Surrogate-model predictions

crystal  method  remark  interface separation energy [J/m2]
Pm-3m RuAl(110) on Cmcm CaPtO3(110)  estimated r2SCAN+rVV10  this method failed a lab check: work of separation  3.79
copper gallium sulfide (110)/calcium fluoride (111) interface  estimated r2SCAN+rVV10  -  0.35
HfRu(100)/iridium(110) interface  estimated r2SCAN+rVV10  -  6.02
molybdenum diboride (01-12)/ScRh<sub>3</sub>(111) interface  estimated r2SCAN+rVV10  -  4.1
strontium hydride chloride (001)/TiPtGe(110) interface  estimated r2SCAN+rVV10  -  0.72
lutetium niobate (110)/AgCd<sub>2</sub>GaS<sub>4</sub>(100) interface  estimated r2SCAN+rVV10  -  0.91
Y<sub>4</sub>C<sub>5</sub>(010)/potassium chloride (100) interface  estimated r2SCAN+rVV10  this method failed a lab check: work of separation  0.53
P63/mmc Tc(10-10) on Pm-3m MgPd(100)  estimated r2SCAN+rVV10  -  3.5